compound  symmetry  system  theory  remark  result
GeTe (111) (Fm-3m) covered by NiGe (001) (Pnma)  -  -  ML-r2SCAN+rVV10  this method failed a lab check  work of separation 1.23 J/m2
Ca2Gd6O15Sr4  P-1, no. 2  -  ML-HSE06, on the structure from r2SCAN+rVV10  -  HSE06 electronic dielectric constant 3.68
71HfO2·29TeO2 glass  -  -  ML-DFT (r2SCAN)  a learned potential made the glass  ε(0) 17.9
CaCuMg14O16  Cmcm, no. 63  at 300 K  ML-r2SCAN+U  -  isotopically pure lattice thermal conductivity 16.2 W/mK
P4/mmm CuAu(110) on R-3 CaPdF6(01-12)  -  -  ML-r2SCAN+rVV10 with HSE06 band edges  this method failed a lab check  n-type SBH 0.89 eV
GdSc6InO12  P21/c  (011) surface  ML-r2SCAN+rVV10  -  VBM depth below vacuum 6.03 eV
SrHf2(SiN2)5  P-1  -  ML-DFT (r2SCAN)  -  estimated Eg 3.10 eV
amorphous Al77Zr23 oxynitride with 8% N  -  -  ML-r2SCAN with HSE06's shift  a learned potential made the glass; this method failed a lab check  estimated Tauc gap 4.81 eV
AsMgPSi  Cc, no. 9  point defect Al_Si, in the growth that favours it most  ML-r2SCAN with HSE06 band edges  further charges may be stable  formation energy with the Fermi level at midgap 0.61 eV
Bi2S3 (100) (Pnma) covered by Sr2TiO4 (001) (I4/mmm)  -  -  ML-r2SCAN+rVV10 with HSE06 band edges  -  valence band lineup (film measured from the substrate) 0.17 eV
B8CrTa3  P6/mmm, no. 191  -  ML-DFT (r2SCAN)  -  heat of formation -0.61 eV/atom
Ag6TaNbSe8  F-43m  at 300 K  ML-DFT (r2SCAN)  -  isotopically pure lattice thermal conductivity 1.28 W/mK
AgAl2In3S5Se7  P-1, no. 2  point defect V_In×, In-rich  ML-r2SCAN+rVV10  -  formation energy 3.39 eV
Ba4SrO5  I4/m  N on O's site, in the growth that favours it most  ML-r2SCAN with HSE06 band edges  further charges may be stable  formation energy with the Fermi level at midgap 1.13 eV
Sr3Al3N5  P-1  -  ML-DFT (r2SCAN)  -  directionally averaged lattice thermal conductivity κl at 300 K for a monoisotopic composition (Peierls–Boltzmann equation, r2SCAN) 5.5 W/mK
Ag2GaLa4Pd (10-11)  R-3m, no. 166  -  ML-DFT (r2SCAN)  -  specific surface energy 0.92 J/m2
HfRu2Y (110)  P4/mmm, no. 123  -  ML-DFT (r2SCAN)  -  work function 3.89 eV
InAlP (In content 75%)/Al0.5Ga0.5P0.625Sb0.375 heterojunction on MgS0.45Se0.55(001)  -  -  ML-HSE06 + SOC  this method failed a lab check  conduction band lineup (second layer measured from the first layer) 0.07 eV
In0.1875Al0.8125As0.125P0.875/GaAsP (P content 12.5%) heterojunction on GaAs(110)  -  -  ML-HSE06 + SOC  this method failed a lab check  valence band lineup (first layer measured from the second layer) -0.76 eV
IrPTe (0001)  P-3, no. 147  -  ML-r2SCAN+rVV10  -  VBM depth below vacuum 5.04 eV
Si0.69Ge0.14Mg0.1Al0.07O0.641N0.816 glass  -  -  ML-r2SCAN+rVV10  a learned potential made the glass  gravimetric density 3.12 g/cm3
Zn2SnSiP4  I-4  Y on Zn's site  ML-r2SCAN with HSE06 band edges  further charges may be stable  (+1/0) level relative to the valence band maximum 1.77 eV
single-layer MoSSe (Se side down) in contact with Mg (10-10)  -  -  ML-r2SCAN+rVV10 with HSE06 band edges  this method failed a lab check  n-type SBH 0.55 eV
CdP2 (100) (Pna2_1) covered by SmRh (110) (Pm-3m)  -  -  ML-r2SCAN+rVV10  this method failed a lab check  work of separation 1.68 J/m2